| Crystal | Method | Remark | Valence band lineup (InP measured from In0.25Al0.75As0.75Sb0.25) [eV] |
|---|---|---|---|
| InP/In0.25Al0.75As0.75Sb0.25 heterostructure on InP(110) | ML-HSE06 with spin–orbit coupling | this method failed a lab check | -0.39 |